Neural-network predictions for real and hypothetical materials (not simulated directly).

Ba2PCl(10-14) deposited on SiO2(101) (I-42d) by ML-r2SCAN+rVV10 (remark: this method failed a lab check) → work of separation 1.9 J/m²
GeF2(101) deposited on YCo5(0001) by ML-r2SCAN+rVV10 (remark: this method failed a lab check) → work of separation 2.1 J/m²